Crystal  Method  Contact potential [eV]
tetragonal Co₂B(101) covered by orthorhombic Cr₃C₂(001)  ML-r²SCAN+rVV10  0.21
orthorhombic Co₂Si(001) covered by MAX-phase Ti₂AlN(0001)  ML-r²SCAN+rVV10  0.17
fcc Pd(111) covered by cubic SrTl(100), lattice match 3  ML-r²SCAN+rVV10  -1.70
NaCl-type GdAs(100) covered by CsCl-type SmRh(100)  ML-r²SCAN+rVV10  0.27